Surrogate-model predictions

When Hf on Ga's site next to interstitial Cu in wurtzite GaN in P63mc is calculated with surrogate HSE (remark: shallow levels aren't counted), the transition level (2+/0) above E_v is 2.5 eV.
When the Cr–C complex (Cr_i–C_O) in ferroelectric orthorhombic HfO2 is calculated with ML-predicted HSE (remark: shallow levels aren't counted), the acceptor level (0/1-) above E_v is 3.86 eV.
When Cu on B's site next to interstitial Li in h-BN in P63/mmc is calculated with ML-estimated HSE, the association energy (neutral pair from neutral constituents, > 0 is attractive) is 5.74 eV.
When interstitial C diffusion in Ge (q=+2) is calculated with ML-predicted r²SCAN, the migration barrier is 0.5 eV.
When the Ni–Ag complex (Ni_Cd–Ag_Cd) in CdTe is calculated with estimated HSE (remark: shallow levels aren't counted), the acceptor level (0/1-) above E_v is 0.19 eV.
We ran ML-predicted HSE on the Ni–B complex (Ni_La–B_Al) in rhombohedral LaAlO3 and found that its association energy ((B_Al-Ni_La)′′′ formed from B_Al^{×} + Ni_La′′′, > 0 is attractive) is 0.35 eV.
We ran ML-estimated HSE on the C–Lu complex (C_i–Lu_Si) in sinoite (Si2N2O) (remark: shallow levels aren't counted) and found that its transition level (1-/3-) above E_v is 5.1 eV.
When Y on Ga's site next to interstitial O in beta-Ga2O3 in C2/m is calculated with surrogate HSE, the association energy ((Y_Ga-O_i)^{••} formed from Y_Ga^{×} + O_i^{•} + h⁺, > 0 is attractive) is 0.74 eV.
We ran surrogate HSE on the Si–Cl complex (Si_C–Cl_Si) in 4H-SiC and found that its association energy ((Cl_Si-Si_C)′ formed from Cl_Si′ + Si_C^{×}, > 0 is attractive) is 1.76 eV.
When the Te–C complex (Te_O–C_O) in bixbyite In2O3 in #206 is calculated with estimated HSE (remark: shallow levels aren't counted), the transition level (6+/4+) above E_v is 1.31 eV.
When Sr on Zr's site next to W on Zr's site in ZrSiO4 in I41/amd is calculated with ML-predicted HSE (remark: shallow levels aren't counted), the triple acceptor level (2-/3-) below E_c is 0.26 eV.
We ran ML-estimated HSE on the Cr–P complex (Cr_i–P_Si) in alpha-quartz SiO2 in #154 (remark: shallow levels aren't counted) and found that its acceptor level (0/1-) above E_v is 6.13 eV.